Machine-learning estimates, not calculations

[ML-r²SCAN+rVV10] Mo3B2(201) on a Ta2B(001) substrate: work of separation = 5.17 J/m²
[ML-r²SCAN+rVV10] Pm-3m PrHg(110) on Fm-3m Li2Se(111) (remark: this method failed a lab check: work of separation): work of separation = 0.66 J/m²
[ML-r²SCAN+rVV10] Im-3m Fe(111) on Pnma PdGe(111): work of separation = 3.6 J/m²
[ML-r²SCAN+rVV10] Pm-3m FeCo(110) on F-43m InP(110) (remark: this method failed a lab check: work of separation): work of separation = 2.6 J/m²
[ML-r²SCAN+rVV10] CdGeAs2(100) on a SiSe2(010) substrate: work of separation = 0.29 J/m²
[ML-r²SCAN+rVV10] MoC(10-10) on a TlBiS2(0001) substrate (remark: this method failed a lab check: work of separation): work of separation = 0.69 J/m²
[ML-r²SCAN+rVV10] Cmcm Hf3AlN(010) on P4/mmm NbRu(111): work of separation = 4.56 J/m²
[ML-r²SCAN+rVV10] Pm-3m TbHg(110) on I4/mmm TiAl3(001): work of separation = 2.63 J/m²
[ML-r²SCAN+rVV10] LiPb(11-20) on a TaSb2(20-1) substrate: work of separation = 0.94 J/m²
[ML-r²SCAN+rVV10] NdTe(100) on a MnSb(10-10) substrate: work of separation = 1.04 J/m²
[ML-r²SCAN+rVV10] Cd(0001) on a δ-NbN(100) substrate: work of separation = 1.06 J/m²
[ML-r²SCAN+rVV10] Cmcm HfSi2(010) on P21/c Sr2B2O5(001) (remark: this method failed a lab check: work of separation): work of separation = 1.17 J/m²